| crystal | space group | functional | remark | result |
|---|---|---|---|---|
| Ti<sub>3</sub>Sr<sub>3</sub>Ca<sub>2</sub>O<sub>13</sub> | #176 | ML-r2SCAN | - | valence-band hole effective mass 4.7 m₀ |
| NpFr<sub>2</sub>Cl<sub>6</sub> | #118 | ML-r2SCAN+rVV10 | - | modulus of rigidity 7.3 GPa |
| germanium triphosphide (GeP<sub>3</sub>) | #166 | ML-r2SCAN+rVV10, quasi-harmonic to first order | - | α<sub>V</sub>/3 at 300 K (r2SCAN) 10.8 ppm/°C |
| amorphous Co<sub>50</sub>Fe<sub>41</sub>Ta<sub>9</sub> | - | ML-r2SCAN | a learned potential made the glass | formation energy E<sub>f</sub> 0.07 eV atom⁻¹ |